{"compound": "CdMgK4TeSe2S", "space_group": "P21/c, monoclinic", "method": "ML-r2SCAN+rVV10", "splitting between the lowest and second-lowest conduction bands [eV]": 0.77}
{"compound": "C32H28N2O6S2", "space_group": "P-1", "method": "ML-r2SCAN+rVV10", "splitting between the lowest and second-lowest conduction bands [eV]": 0.32}
{"compound": "Na4LiReO6", "space_group": "C2/m", "method": "ML-DFT-r2SCAN", "splitting between the lowest and second-lowest conduction bands [eV]": 0.22}
{"compound": "Sc3LiNa2Te6", "space_group": "C2/m, monoclinic", "method": "ML-DFT-r2SCAN", "splitting between the lowest and second-lowest conduction bands [eV]": 0.13}